Output of a DFT surrogate for materials that may not exist (not first-principles results):

We ran ML-DFT-r2SCAN on Sr₂Pd₆BP (R3̄m) and found that its estimated band gap is 0.00 eV.
When the Ni(Pt) defect in Pt₃SeS₃O₂ (Pbam) is calculated with ML-DFT-HSE06 (remark: further charges may be stable), the transition level above valence band (0/-1) is 0.54 eV.
When the (301) surface of Ru8Co (I4/mmm) is calculated with ML-DFT-r2SCAN, the work function is 5.00 eV.
We ran ML-r2SCAN with HSE06 band edges on the Coᵢ defect in LiCo(CO₃)₂ (P31c) (in the growth environment that most promotes this defect) (remark: further charges may be stable) and found that its formation energy with Fermi level in mid gap is 2.79 eV.
When the junction between In₀.₈₇₅Ga₀.₁₂₅As₀.₁₂₅P₀.₈₇₅ and Sn₀.₀₉₃₇₅Si₀.₉₀₆₂₅, strained to Ge (110) is calculated with ML-HSE06+SOC (remark: this method failed a lab check), the hole barrier from the first layer into the second is -0.23 eV.
We ran ML-DFT-r2SCAN on Cs₅Na₅P₁₀Pt₃Au₂ (P1̄) and found that its electron effective mass is 1.07 m_e.
When AlGeBiO₅ (P1̄) is calculated with ML-DFT-r2SCAN, the mean lattice thermal conductivity with one isotope of each element at 300 K by the Boltzmann equation in r2SCAN is 5.8 W/(m K).
We ran ML-r2SCAN+rVV10 on TeF₆ (P1) (evaluated at temperature T = 300 K) and found that its isotopically pure lattice thermal conductivity is 0.99 W/(m K).
We ran ML-DFT-r2SCAN on a dilute Al solute in Pd (Im-3m) and found that its heat of solution from its element is -2.72 eV.
When Ra₂YVO₆ (Fm3̄m) is calculated with ML-DFT-r2SCAN, the shear modulus is 83 GPa.
When the TiTc(111)/LuMg(100) interface is calculated with ML-r2SCAN+rVV10 (remark: this method failed a lab check), the work of separation is 3.99 J/m².
When Ti₂Ta₂Pt (I4/mmm) is calculated with ML-DFT-r2SCAN, the plasma frequency is 4.65 eV.